Surrogate-model predictions

silicon, pair made of Cl in an interstitial position and vanadium in an interstitial position
functional: surrogate HSE06
binding energy (positive if they attract) (between neutral defects): 1.41 eV

hafnon (hafnium silicate), pair made of Mg on the Si site and S on the O site
functional: ML-HSE06
binding energy (positive if they attract) (between neutral defects): 3.29 eV

monoclinic HfO2 (P21/c), O on Hf's site next to P on Hf's site
functional: ML-HSE06
binding energy (positive if they attract) (O_Hf(-3) + P_Hf(-1) → O_Hf–P_Hf(-4)): 1.02 eV

beta-Ga2O3 (C2/m), interstitial Mn next to interstitial Mn
functional: ML-HSE06
binding energy (positive if they attract) (Mn_i(+2) + Mn_i(+2) → Mn_i–Mn_i(+4)): -0.93 eV

cadmium telluride, pair made of Ge on the Cd site and P on the Te site
functional: ML-HSE06
binding energy (positive if they attract) (Ge_Cd(+2) + P_Te(-1) → Ge_Cd–P_Te(+1)): 0.91 eV

alpha-quartz SiO2 (P3221), As on Si's site next to Na on Si's site
functional: ML-HSE06
binding energy (positive if they attract) (As_Si(+1) + Na_Si(-2) → As_Si–Na_Si(-1)): 2.61 eV

m-zirconium dioxide, pair made of Cl on the O site and Ni in an interstitial position
functional: ML-predicted HSE06
binding energy (positive if they attract) (Fermi level at mid-gap): 0.05 eV

4H-silicon carbide, pair made of B on the Si site and F in an interstitial position
functional: ML-HSE06
binding energy (positive if they attract) (B_Si(-1) + F_i(+1) → B_Si–F_i(0)): 1.92 eV

diamond (carbon), pair made of Mn in an interstitial position and O in an interstitial position
functional: ML-HSE06
binding energy (positive if they attract) (Fermi level at the valence band's top): 1.87 eV

zinc-blende AlAs (F-43m), Ge on Al's site next to La on Al's site
functional: ML-HSE06
binding energy (positive if they attract) (Fermi level at mid-gap): 0.08 eV

zinc oxide, pair made of Hf on the Zn site and Cl in an interstitial position
functional: estimated HSE06
binding energy (positive if they attract) (between neutral defects): -0.74 eV

gallium arsenide, pair made of In on the Ga site and O in an interstitial position
functional: ML-HSE06
binding energy (positive if they attract) (between neutral defects): -0.05 eV

cubic BAs (F-43m), As on B's site next to interstitial vanadium (V, which isn't a vacancy)
functional: estimated HSE06
binding energy (positive if they attract) (As_B(0) + vanadium_i(0) → As_B–vanadium_i(0)): 1.02 eV

2H-tungsten diselenide, pair made of Ga on the W site and Te on the Se site
functional: surrogate HSE06
binding energy (positive if they attract) (Ga_W(0) + Te_Se(0) → Ga_W–Te_Se(0)): 0.25 eV

cubic yttria (Ia-3, No. 206), pair made of Mn in an interstitial position and Ni in an interstitial position
functional: surrogate HSE06
binding energy (positive if they attract) (between neutral defects): 0.37 eV

alpha-aluminum oxide, pair made of Fe on the Al site and P on the Al site
functional: surrogate HSE06
binding energy (positive if they attract) (Fe_Al(-1) + P_Al(-4) → Fe_Al–P_Al(-5)): -0.27 eV

hexagonal boron nitride, pair made of Cd on the B site and Cu in an interstitial position
functional: ML-HSE06
binding energy (positive if they attract) (Cd_B(0) + Cu_i(+1) → Cd_B–Cu_i(+1)): 2.1 eV

HZO (Pc, No. 7), pair made of Be in an interstitial position and F in an interstitial position, an ordered alloy
functional: ML-predicted HSE06
binding energy (positive if they attract) (Fermi level at the conduction band's bottom): 0.18 eV

zircon (ZrSiO<sub>4</sub>), pair made of Sb on the Zr site and C in an interstitial position
functional: ML-HSE06
binding energy (positive if they attract) (Sb_Zr(+1) + C_i(+4) → Sb_Zr–C_i(+5)): -1.79 eV

anatase titanium dioxide, pair made of Ga on the Ti site and Na on the Ti site
functional: surrogate HSE06
binding energy (positive if they attract) (Fermi level at mid-gap): -0.18 eV

2H-MoS2 (P63/mmc), Li on Mo's site next to interstitial H
functional: surrogate HSE06
binding energy (positive if they attract) (Li_Mo(-3) + H_i(+1) → Li_Mo–H_i(-2)): 2.07 eV

germanium, pair made of substitutional Au and substitutional P
functional: ML-estimated HSE06
binding energy (positive if they attract) (Au_Ge(-1) + P_Ge(+1) → Au_Ge–P_Ge(0)): 0.7 eV

α-quartz germania, pair made of Cr in an interstitial position and F in an interstitial position
functional: ML-predicted HSE06
binding energy (positive if they attract) (Fermi level at mid-gap): 2.25 eV

aluminum nitride, pair made of O on the N site and K in an interstitial position
functional: ML-estimated HSE06
binding energy (positive if they attract) (between neutral defects): 2.05 eV